Surrogate-model predictions

film of Hf(0001) on TiSi₂(010) (C49 type) / estimated r2SCAN+rVV10 (remark: this method has passed no lab check, and failed one on pairs that react) / work of separation W_sep 3.9 J m-2